Estimated by a model fitted to DFT

With ML-estimated HSE06, we obtain for the first-neighbour pair formed by an interstitial N atom and Fe on the Hf sublattice in monoclinic HfO2 (remark: shallow levels aren't counted) a CBM-referenced depth of ε(-2/-3) of 2 eV.
With ML-estimated HSE06, we obtain for palladium on the silicon site next to a copper interstitial in Si-I a pair binding energy at total charge -1 of 1.05 eV.
With ML-predicted r2SCAN, we obtain for substitutional C on the Ge sublattice diffusing with a Ge vacancy carrying total charge -1 in Ge in Fd-3m (diamond-cubic) an activation energy for migration of 2.24 eV.
With ML-predicted HSE06, we obtain for B on Al's site next to interstitial Fe in 2H-AlN a binding energy (positive if they attract) (between neutral defects) of 0.8 eV.
Calculations on Cu at an interstitial site and the Mn_Al substitutional defect on neighbouring sites in α-Al2O3 with ML-predicted HSE06 yield a binding energy (positive if they attract) (Mn_Al(0) + Cu_i(+1) → Mn_Al–Cu_i(+1)) of 1.03 eV.
Calculations on Al on Ga's site next to Si on As's site in zinc-blende GaAs with ML-predicted HSE06 yield a complex binding energy for total charge 0 of -0.09 eV.
Calculations on the 1NN complex of the C_Ga substitutional defect with Na substituting for Ga in zinc-blende GaP with ML-estimated HSE06 yield a binding energy (positive if they attract) (C_Ga(+1) + Na_Ga(-2) → C_Ga–Na_Ga(-1)) of 1.28 eV.
Calculations on Si on Ge's site next to interstitial C in quartz-type GeO2 with surrogate HSE06 (remark: shallow levels aren't counted) yield a +1/0 charge-state transition energy above the VBM of 3.42 eV.